# A fitted model's guesses for known or invented materials

EuGa (P4/mmm) by ML-r2SCAN => absorption of a small sphere in water (400 to 700 nm) 18.9 μm²/μm³
Cu$_2$Hf$_3$InLaMg$_6$ (P3m1, trigonal) by ML-r2SCAN => absorption of a small sphere in water (400 to 700 nm) 17.9 μm²/μm³
Au$_2$Bi$_2$Ni$_3$ (R3m, rhombohedral) by ML-r2SCAN => absorption of a small sphere in water (400 to 700 nm) 14.5 μm²/μm³
Ba2Ca2BiPtN (I4mm) by ML-r2SCAN+rVV10 => absorption of a small sphere in water (400 to 700 nm) 11.6 μm²/μm³
molybdenum triboride (MoB$_3$) (C2/m, monoclinic) by ML-r2SCAN => absorption of a small sphere in water (400 to 700 nm) 9.1 μm²/μm³
C$_2$MoTa$_2$ (R$\bar{3}$m, rhombohedral) by ML-r2SCAN => absorption of a small sphere in water (400 to 700 nm) 13.4 μm²/μm³
Ba$_4$MnSn (C2/c, monoclinic) by ML-r2SCAN => absorption of a small sphere in water (400 to 700 nm) 24.4 μm²/μm³
AlCoHf (P6$_3$/mmc, hexagonal) by ML-r2SCAN => absorption of a small sphere in water (400 to 700 nm) 13.5 μm²/μm³
Mn2Zn9Ge4Rh12 (Pm) by ML-r2SCAN => absorption of a small sphere in water (400 to 700 nm) 15.4 μm²/μm³
Y16Mg3As9S40 (P42/mmc) by ML-r2SCAN => absorption of a small sphere in water (400 to 700 nm) 6.63 μm²/μm³
Mg3AuZn2 (P4/mmm) by ML-r2SCAN => absorption of a small sphere in water (400 to 700 nm) 8.07 μm²/μm³
La5Fe4Ag4 (I4/m) by ML-r2SCAN => absorption of a small sphere in water (400 to 700 nm) 19.1 μm²/μm³
La6Mg5Ag15O4 (P-3m1) by ML-r2SCAN => absorption of a small sphere in water (400 to 700 nm) 30.8 μm²/μm³
HfMg$_2$Zn (Pmmn, orthorhombic) by ML-r2SCAN => absorption of a small sphere in water (400 to 700 nm) 14.5 μm²/μm³
Co$_3$Ga$_4$NiSr$_2$ (P$\bar{4}$m2, tetragonal) by ML-r2SCAN => absorption of a small sphere in water (400 to 700 nm) 23.2 μm²/μm³
I$_2$La$_2$S (R$\bar{3}$m, rhombohedral) by ML-r2SCAN+rVV10 => absorption of a small sphere in water (400 to 700 nm) 16.8 μm²/μm³
CuPtSi (F$\bar{4}$3m, cubic) by ML-r2SCAN => absorption of a small sphere in water (400 to 700 nm) 37.7 μm²/μm³
C$_3$Co$_6$NRu$_2$Ti$_4$Zr$_{12}$ (P$\bar{4}$m2, tetragonal) by ML-r2SCAN => absorption of a small sphere in water (400 to 700 nm) 11.5 μm²/μm³
AlNiPtTi (F$\bar{4}$3m, cubic) by ML-r2SCAN => absorption of a small sphere in water (400 to 700 nm) 11.1 μm²/μm³
NiRh$_2$Y$_3$ (P$\bar{3}$m1, trigonal) by ML-r2SCAN => absorption of a small sphere in water (400 to 700 nm) 23.4 μm²/μm³
AlHf$_4$Mn$_3$ (P4/mmm, tetragonal) by ML-r2SCAN => absorption of a small sphere in water (400 to 700 nm) 11.3 μm²/μm³
Pd$_7$Sn$_2$Y (I4/mmm, tetragonal) by ML-r2SCAN => absorption of a small sphere in water (400 to 700 nm) 15.4 μm²/μm³
Mn2CrGa (Fm-3m) by ML-r2SCAN => absorption of a small sphere in water (400 to 700 nm) 13.7 μm²/μm³
Li$_2$Sr (P6/mmm, hexagonal) by ML-r2SCAN => absorption of a small sphere in water (400 to 700 nm) 64.9 μm²/μm³
C$_2$GeMn$_4$Si (P$\bar{6}$m2, hexagonal) by ML-r2SCAN => absorption of a small sphere in water (400 to 700 nm) 11.6 μm²/μm³
InMg$_3$Sr (Pmma, orthorhombic) by ML-r2SCAN => absorption of a small sphere in water (400 to 700 nm) 13.8 μm²/μm³
Ca$_7$Hf$_{10}$ (P$\bar{3}$1m, trigonal) by ML-r2SCAN => absorption of a small sphere in water (400 to 700 nm) 20.4 μm²/μm³
TiNb2Al3GeC4 (C2/m) by ML-r2SCAN => absorption of a small sphere in water (400 to 700 nm) 12.3 μm²/μm³
RhPdBi2 (P-3m1) by ML-r2SCAN => absorption of a small sphere in water (400 to 700 nm) 18.6 μm²/μm³
Bi$_2$PdSn$_6$ (P$\bar{6}$2m, hexagonal) by ML-r2SCAN+rVV10 => absorption of a small sphere in water (400 to 700 nm) 8.37 μm²/μm³
Ga$_3$Ge$_2$Sc$_2$ (C2/m, monoclinic) by ML-r2SCAN => absorption of a small sphere in water (400 to 700 nm) 10.5 μm²/μm³
Y2P (Cmcm) by ML-r2SCAN+rVV10 => absorption of a small sphere in water (400 to 700 nm) 18.2 μm²/μm³